formula, space group, functional, formation enthalpy [eV per atom]
La4Ga2MoAu2CO7, P-1, ML-r2SCAN+rVV10, -2.40
Rb3CaSm2O9, P2/m, ML-DFT-r2SCAN, -2.19
monoclinic Rb4OsO4 (rubidium osmium oxide), "C2/m, #12", ML-DFT-r2SCAN, -1.39
CaYF5, P21/c, ML-r2SCAN+U, -3.92
orthorhombic Ta2Cu3Se4S4, "Pbam, #55", ML-r2SCAN+rVV10, -0.63
trigonal Al2Zn5GeAs2S7, "P-3m1, #164", ML-rev-vdW-DF2, -0.67
orthorhombic K3Ir(CP)6, "Pbcn, #60", ML-DFT-r2SCAN, -0.13
RbTl4Br5, Pccm, ML-r2SCAN+rVV10, -1.14